Q: What does ML-r²SCAN and r²SCAN+rVV10 give for MgCdTe2 (Pm, No. 6)?
A: The high-frequency dielectric constant is 5.98.

Task: estimate the ML-r²SCAN result for SnSeS (I212121).
Answer: electronic contribution to the dielectric constant from r2SCAN 5.98